Machine-learning estimates for real and hypothetical materials

When Au7 Bi9 K7 Pb3 Rb7 Te6 in Ama2, no. 40 is calculated with ML-r²SCAN+rVV10, the E_form is -0.62 eV per atom. When Cu1 Hf3 N2 in P6_3/mmc, no. 194 is calculated with ML-r²SCAN, the E_form is -1.27 eV per atom. We ran ML-r²SCAN on Au2 Ge1 Li6 Mg20 Si3 in Pbam, no. 55 and found that its E_form is -0.21 eV per atom. We ran ML-r²SCAN+U on Ni7RuO16 in Imm2 and found that its E_form is -0.72 eV per atom. When Ce1 In1 Rh1 in P-62m, no. 189 is calculated with ML-r²SCAN, the E_form is -0.80 eV per atom. We ran ML-r²SCAN+rVV10 on MgCdC2S4 in I-42m and found that its E_form is -0.36 eV per atom. When Cu3Ag3MoWSe8 in P1 is calculated with ML-r²SCAN+rVV10, the E_form is -0.27 eV per atom. When ZnPt4S5 in I-4m2 is calculated with ML-HSE06+D3, the E_form is -0.60 eV per atom.